crystal  symmetry  system  theory  remark  result
Ni3Nb7O20  #2  -  ML-HSE06  -  predicted band gap 0.30 eV
TaMoB2  C2/m  -  ML-r2SCAN  -  predicted band gap 0.00 eV
a-Hf0.45Al0.35Zr0.2O1.52N0.21  -  -  ML-r2SCAN+rVV10  a learned potential made the glass  density 6.93 g/cm³
SrMg2Bi2  C2/m  Bi and Sr on each other's sites, charge: 0  ML-r2SCAN+rVV10  -  energy to exchange two nearby atoms 4.16 eV
a-(HfO2)0.766(ZrO2)0.17(Ta2O5)0.064  -  -  ML-r2SCAN+rVV10  a learned potential made the glass  density 8.72 g/cm³
elemental tin (Sn)  #141  dilute Mg solute  ML-r2SCAN  -  heat of solution from its element 0.01 eV
Cu2CdHfS4  P-42m  -  ML-r2SCAN  -  formation energy -0.90 eV per atom
film of RhSn2 on Ge(001)  -  -  ML-r2SCAN  -  interface energy 0.80 J/m²
amorphous In12Ga88  -  -  ML-r2SCAN with HSE06's shift  a learned potential made the glass; this method failed a lab check  predicted Tauc gap 1.01 eV
KAlGeO4  #62  -  ML-r2SCAN  -  bulk modulus 62 GPa
amorphous Ga79Y9Te8Si4 oxide  -  -  ML-r2SCAN+rVV10  a learned potential made the glass  formation energy -2.18 eV/atom
Hf7SiO16  #7  -  ML-HSE06  -  predicted band gap 6.10 eV
Tl3ZnCl5  #140  -  ML-r2SCAN+rVV10  -  mean electron effective mass 0.70 electron masses
a-(WO3)0.67(BaO)0.21(TiO2)0.12  -  -  ML-r2SCAN+rVV10  a learned potential made the glass  density 5.54 g/cm³
zirconium (Zr)  #194  dilute Ni solute  ML-r2SCAN  -  heat of solution from its element 0.60 eV
Ti3TaN4  #221  -  ML-HSE06  -  predicted band gap 0.00 eV
Li3Fe4Rh2O15  #1  -  ML-r2SCAN+U  -  bulk modulus 118 GPa
a-PrYO3–Si interface  -  -  ML-r2SCAN with hybrid band edges  a learned potential made the glass; this method failed a lab check; 4f levels left out  electron barrier 1.67 eV
Rb2KAlAs2  #72  tin substituting for arsenic  ML-r2SCAN+rVV10 with HSE06 band edges  further charges may be stable  transition level above valence band (+1/0) 0.18 eV
Cs4NaPt3O8  #166  -  ML-r2SCAN  -  predicted band gap 0.00 eV
CaRhIn4  #51  -  ML-r2SCAN  -  plasma frequency 3.70 eV
Pd(001) on Al-ended LiAlO2(101) (γ-LiAlO2 structure)  -  -  ML-r2SCAN+rVV10 with HSE06 band edges  -  electron barrier 3.73 eV
SrTiO3/NaTaO3 on CaZr0.5Ge0.5O3(001)  -  -  an ML model of a dielectric-dependent hybrid + spin-orbit coupling  this method failed a lab check  hole barrier from the first layer into the second 0.61 eV
film of Na(110) on ZrSi2(111)  -  -  ML-r2SCAN+rVV10  this method failed a lab check  work of separation 1.10 J/m²